Estimates for ideal, clean interfaces

We ran surrogate r²SCAN+rVV10 on a BiTi8O7(010) [Cmmm]/LiPb(01-12) [R-3m] junction and found that its separation work is 0.9 J m⁻².
We ran surrogate r²SCAN+rVV10 on a Na2HgO2(001) [I4/mmm]/SnO2(101) [P42/mnm] junction and found that its separation work is 0.5 J m⁻².
When a CoSn2(110) [I4/mcm]/TaN(100) [Fm-3m] junction is calculated with surrogate r²SCAN+rVV10, the separation work is 1.4 J m⁻².
When I4/mcm Ta5Ge3(110) on Pm-3n Mo3Ge(100) is calculated with surrogate r²SCAN+rVV10, the separation work is 4.7 J m⁻².
When a TaS2(0001) [P63/mmc]/Bi2TeO5(100) [Aem2] junction is calculated with surrogate r²SCAN+rVV10 (remark: this method failed a lab check: work of separation), the separation work is 0.4 J m⁻².
When I4/mmm TaNi2(001) on P4/nmm BaHI(001) is calculated with surrogate r²SCAN+rVV10 (remark: this method failed a lab check: work of separation), the separation work is 0.6 J m⁻².
We ran surrogate r²SCAN+rVV10 on a Zr(10-11) [P63/mmc]/Ba3As2O8(01-12) [R-3m] junction (remark: this method failed a lab check: work of separation) and found that its separation work is 1.5 J m⁻².
We ran surrogate r²SCAN+rVV10 on a TiN(100) [Fm-3m]/Ca4As2O(101) [I4/mmm] junction (remark: this method failed a lab check: work of separation) and found that its separation work is 0.8 J m⁻².
We ran surrogate r²SCAN+rVV10 on a Ba2ZnO3(001) [C2/c]/RbDyO2(10-14) [R-3m] junction and found that its separation work is 0.8 J m⁻².
When a Cu2ZnGeSe4(001) [I-42m]/Sr2Sn(001) [Pnma] junction is calculated with surrogate r²SCAN+rVV10, the separation work is 1.2 J m⁻².
We ran surrogate r²SCAN+rVV10 on P63/mmc Hf(0001) on R-3m Sr3V2O8(01-12) (remark: this method failed a lab check: work of separation) and found that its separation work is 1.8 J m⁻².
When Pm-3m PrB6(111) on Im-3m Li(111) is calculated with surrogate r²SCAN+rVV10, the separation work is 1.6 J m⁻².